Properties predicted by machine learning (not calculations).

Calculations on a neutral As vacancy defect in As4H20MnN4Te2 in C2/c (As-rich) with ML-r2SCAN+rVV10 yield a change in total magnetic moment of 0.89 μ_B.

With ML-DFT-r2SCAN, we obtain for Au18Ni3GaV3Eu in P-6m2 an interband contribution to ε2 at 1 eV of 42.7.

With ML-DFT-r2SCAN, we obtain for Ga2NiLa in Cmcm a lowest plasmon energy ħω_pl of 13.4 eV.

With ML-DFT-r2SCAN, we obtain for Sr2TiO4 in I4/mmm a sub-bandgap reflectance of 0.131.